These calculated values have been blurred a little, so none is exact

{"compound": "m-HfO2", "system": "substitutional C on the O site and an interstitial H atom on neighbouring sites", "method": "approximate HSE06", "charge-conserving binding energy for C_O(-2) + H_i(-1) → C_O–H_i(-3) [eV]": -0.3}